| compound | symmetry | theory | result |
|---|---|---|---|
| Al15 Ge12 Ir1 Pd2 | P4/mmm | ML-r2SCAN | modulus of hydrostatic compression 90 GPa |
| I-42d SiO2 (110) deposited on Cmc21 K2S3 (010) | - | ML-r2SCAN+rVV10 | shortest interatomic distance across the interface 2.1 angstrom |